Estimated by a model fitted to DFT

## Ta2B (101) (I4/mcm)/Dy (10-10) (P63/mmc)
estimated r²SCAN+rVV10 results
work of separation: 3.4 J/m²

## P63/mmc Zr(10-10) on Fm-3m Ni(111)
estimated r²SCAN+rVV10 results
work of separation: 4.25 J/m²

## YNi2 (111) (Fd-3m)/PdHg (101) (P4/mmm)
estimated r²SCAN+rVV10 results
work of separation: 2.76 J/m²

## Ba3SnO (111) (Pm-3m)/AlAs (111)A (F-43m)
estimated r²SCAN+rVV10 results
remark: this method failed a lab check: work of separation
work of separation: 1.69 J/m²